To the reader: each result here is what a machine-learned model estimates the named functional would give, not a calculation or measurement. Some random noise has been added.

For a single chromium interstitial at the plane of contact between Y2Au (relaxed from COD 2018284) and Ge(100) (remark: an idealized interface), the ML-DFT (r2SCAN) interfacial dopant segregation energy is -1.9 eV.
Evaluating the relaxed work of adhesion for a film of Au(111) on CoSi(110) with sulfur at an areal density of 6.2 nm^-2 at the interface (remark: not checked against measurements) with ML-DFT (r2SCAN) gives 0.44 J/m^2.
Within ML-DFT (r2SCAN), the bulk-to-interface segregation energy for zinc on a host lattice site at the plane of contact between Sc2Pt and Si(110) (remark: an idealized interface) comes to about -1.8 eV.
The predicted relaxed work of adhesion for the Ga(010)/WSi2(101) stack with 6.2 atoms of carbon per square nanometre between the layers (remark: this method has passed no lab check, and failed one on pairs that react), using ML-r2SCAN+rVV10, is about 2.03 J/m^2.
The predicted association energy for neutral defects (> 0 is attractive) for B on Ge's site next to Ni on Ge's site in zinc-blende SiGe (F-43m, an ordered alloy), using ML-hybrid DFT (HSE06), is -0.1 eV.
We report the ML-DFT (r2SCAN) impurity-modified work of separation for the Ir(001)-on-baddeleyite-structured ZrO2(-111) interface carrying an amount of oxygen equivalent to 0.67 ML (remark: not checked against measurements) as 0.7 J/m^2.
ML-DFT (r2SCAN) predicts the interfacial work of separation (both surfaces relaxed, impurity retained by the one that binds it more strongly) for Tl(0001) on TaN-terminated ε-TaN-structured TaN(11-21) with aluminum at a coverage of 1.30 ML between them (remark: not checked against measurements) to be 1.0 J/m^2.
The ML-hybrid DFT (HSE06) number for the complex binding energy (energy cost of separating the pair) for neutral defects of the Hf_i-Ru_W complex in 2H-WSe2 is 1.8 eV.
In the case of the palladium interstitial at the interface between PtGe (MnP type) and Si(111) (remark: an idealized interface), the interface segregation energy (referenced to the dopant inside the semiconductor, negative if the best interface site attracts it) from ML-DFT (r2SCAN) is about -1.3 eV.
Density functional theory with ML-DFT (r2SCAN) puts the dopant segregation energy (best interface site relative to the semiconductor interior, negative if the interface is preferred) for sulfur at a site normally held by Si at an interface site in the Ti3Pd5/Si(110) stack (remark: an idealized interface) at about -1.5 eV.
The relaxed separation work (lower of the values for leaving the impurity on the film or on the substrate) obtained with ML-r2SCAN+rVV10 for Ta-terminated ε-TaN-structured TaN(0001) covered first with a sheet density of 4.3e14 hydrogen atoms per cm² and then with Ag(111) (remark: this method has passed no lab check, and failed one on pairs that react) is 2.7 J/m^2.
ML-hybrid DFT (HSE06) puts the pair binding energy for the O_S substitutional defect directly beside a single oxygen adatom in 1L-MoS2 (remark: all defects neutral) at 0.77 eV.
Density functional theory with ML-hybrid DFT (HSE06) puts the complex binding energy (neutral pair from neutral constituents, energy cost of separating the pair) for a pair made of a Sn-for-Sc substitution and an O monovacancy in cubic scandium oxide (Ia-3) at 1.07 eV.
